Q: What does ML-DFT (PBEsol) give for Sc₃Ti₆GaSi₂O₄(112̄0) surface (space group P3m1, #156)?
A: The specific surface energy is 1.78 J m⁻².

Q: What does ML-DFT (r2SCAN) give for the Al(Zn) alloy at 900 K?
A: The grain boundary segregation free energy is -0.16 eV.

Task: estimate the ML-DFT (r2SCAN) result for Ba₂Pt₄Zn₃Sb (space group P4̄m2, #115).
Answer: predicted band gap 0.00 eV

Task: estimate the ML-DFT (r2SCAN) result for MgZr on amorphous Al2O3 with 7 O/nm² between them (remark: a learned potential made the glass).
Answer: unrelaxed Wad 2.52 J m⁻²

Task: estimate the ML-r2SCAN on a learned potential's paths result for interstitial Al diffusion in Ag₂GaAlO₄ (space group P2/m, #10) (ion charge: 2, path: the easiest).
Answer: migration energy 1.19 eV

Task: estimate the ML-r2SCAN+U and HSE06 result for V₄Pb₃W₂O₁₈ (space group P4̄m2, #115).
Answer: high-frequency dielectric constant 5.31

Q: What does ML-r2SCAN+rVV10 give for Te₈₀S₁₂Si₈ glass (remark: a learned potential made the glass)?
A: The mass density is 5.12 g/cm^3.

Q: What does ML-r2SCAN+rVV10 give for In₂O₃-ZnO-SnO₂ glass (29.9 mol% In₂O₃ and 29.9 mol% SnO₂, balance ZnO) (remark: a learned potential made the glass)?
A: The mass density is 6.53 g/cm^3.

Q: What does ML-DFT (r2SCAN) give for the niobium monoxide/cadmium sulfide (0001) contact?
A: The interface energy E_int is -1.20 J m⁻².

Q: What does ML-DFT (r2SCAN) give for a dilute Au solute in Sc (space group Fm-3m)?
A: The enthalpy of dissolution of the solute from its elemental form is -1.49 eV.

Q: What does ML-r2SCAN with HSE06's shift give for Ga₁₀P₉₀ glass (remark: a learned potential made the glass; this method failed a lab check)?
A: The predicted Tauc-plot optical bandgap is 1.62 eV.

Task: estimate the ML-DFT (r2SCAN) result for Pt3N on amorphous ZrO2 (remark: a learned potential made the glass).
Answer: unrelaxed Wad 1.68 J m⁻²